Task: estimate the ML-r2SCAN+rVV10 result for Ga2Li2S3Te in C2.
Answer: estimated band gap 2.88 eV

Task: estimate the ML-r2SCAN meta-GGA result for the (Be_P + P_Be) defect complex in Be4Mg3P4S in R-3m (charge: 0).
Answer: antisite pair formation energy (nearby sites) 3.98 eV

Q: What does ML-HSE06 + SOC give for the InAs0.375P0.0625Sb0.5625/Cd0.6875Mg0.3125Se0.875Te0.125 interface, (001) orientation, at the in-plane lattice constant of InAs (remark: this method failed a lab check)?
A: The conduction-band offset (second layer minus the first layer) is 0.28 eV.

Task: estimate the ML model of a dielectric-dependent hybrid + SOC result for Ca0.5Pb0.5TiO3/LaScO3 on YInO3(001) (remark: this method failed a lab check).
Answer: valence-band offset (first layer minus the second layer) 1.22 eV

Task: estimate the ML-DFT (PBEsol) result for the strontium magnesium germanide SrMgGe in P-62m.
Answer: room-temperature resistivity 85 uOhm cm

Task: estimate the ML-r2SCAN+rVV10 result for Bi8W7Se14O12 in R3.
Answer: estimated band gap 0.31 eV

Q: What does ML-r2SCAN meta-GGA give for Ca2Y2O5 in Pnma?
A: The ΔH_f is -3.50 eV atom⁻¹.

Q: What does ML-r2SCAN meta-GGA give for the K-Na compound KNa2 in P-3m1?
A: The estimated band gap is 0.00 eV.